A fitted model's guesses for real and hypothetical materials (not calculations)

Calculations on substitutional O on the P site (OP) in cobalt triphosphide (CoP3) [Im-3] (at the allowed chemical potentials that minimize its formation energy) with ML-r2SCAN with HSE06 band edges (remark: further charges may be stable) yield a formation energy at the VBM for charge state -1 of 2.4 eV.
With ML-r2SCAN, we obtain for La6Mg5NiPd [C2] an imaginary part of the dielectric constant due to interband transitions at 0.75 eV of 54.
Calculations on PtS(PS4) [C2/c] with ML-r2SCAN yield a predicted band gap with SOC of 0.0 eV.
Calculations on ScMgGa3O7 [C2] with ML-r2SCAN yield a high-frequency edge of the phonon DOS of 785 1/cm.
Calculations on Mg2CdS3 [P-3m1] with ML-r2SCAN+rVV10 shifted to the HSE06 gap yield an optical absorption edge at 1 μm⁻¹ (direct transitions only) of 3.5 eV.
With ML-r2SCAN with HSE06 band edges, we obtain for TiCu deposited on AlAs(001) (remark: this method failed a lab check) a Schottky barrier to the valence band of 1.3 eV.
Calculations on Mg2CoZn3 [P4/mmm] with ML-r2SCAN yield an imaginary part of the dielectric constant due to interband transitions at 2 eV of 26.
Calculations on SrSc2TiIr2O12 [I4/mmm] (at 300 K) with ML-r2SCAN yield a frequency ω at which the normalized cumulative κL reaches 90% of 251 1/cm.